Surrogate-model predictions

Ni3Si(110) (Pm-3m)/Nb3B2(100) (P4/mbm); ML-r2SCAN+rVV10; separation work 4.83 J m-2
VH2(111) (Fm-3m)/LaMg2(111) (Fd-3m); ML-r2SCAN+rVV10; separation work 2.02 J m-2
Ti5Al2C3(0001) (R-3m)/BaPd(010) (Cmcm); ML-r2SCAN+rVV10; separation work 1.92 J m-2
BaNiF6(11-20) (R-3m)/LuNbO4(110) (C2/c); ML-r2SCAN+rVV10; separation work 0.86 J m-2
P6422 TaSi2(0001) on Fd-3m SrPd2(111); ML-r2SCAN+rVV10; separation work 2.5 J m-2
SrSnO3(010) (Pnma)/La2TiO5(001) (Pnma); ML-r2SCAN+rVV10; separation work 1.52 J m-2
CuAu(101) (P4/mmm)/FeAs2(101) (Pnnm); ML-r2SCAN+rVV10 (remark: this method failed a lab check: work of separation); separation work 2.09 J m-2
TlBiS2(10-14) (R-3m)/CdZnTe2(100) (P-4m2) [zincblende (110)]; ML-r2SCAN+rVV10; separation work 0.51 J m-2
KLaO2(10-14) (R-3m)/BiVO4(010) (C2/c); ML-r2SCAN+rVV10; separation work 1.1 J m-2
I4/mmm Pt2Si(100) on C2/m Ga2O3(100); ML-r2SCAN+rVV10 (remark: this method failed a lab check: work of separation); separation work 0.69 J m-2
Co2FeAl(110) (Fm-3m)/ScPt(111) (Pm-3m); ML-r2SCAN+rVV10; separation work 3.34 J m-2
La2O3(0001)/Al3Sc(111) interface; ML-r2SCAN+rVV10 (remark: this method failed a lab check: a work of adhesion's change between two substrates); ideal work of separation (W_sep) 1.17 J m-2
Pd3B(001) (Pnma)/AgAuF4(110) (I4/mcm); ML-r2SCAN+rVV10 (remark: this method failed a lab check: work of separation); separation work 1.23 J m-2
Ti2N(110) (P42/mnm)/YbSi2(11-20) (P6/mmm); ML-r2SCAN+rVV10; separation work 3.26 J m-2
TiSi2(001) (Fddd)/FeSe2(001) (Pnnm); ML-r2SCAN+rVV10 (remark: this method failed a lab check: work of separation); separation work 2.22 J m-2
BeTe(110) (F-43m)/CdCl2(0001) (R-3m); ML-r2SCAN+rVV10; separation work 0.17 J m-2